Formula  Space group  Method  Result
rhombohedral CaFe2V2(AsO4)6  R3, #146  ML-r2SCAN+U  hole effective mass mh* 13 m_0
monoclinic K6RbMgH9  P21, #4  ML-r2SCAN  static dielectric constant κ 8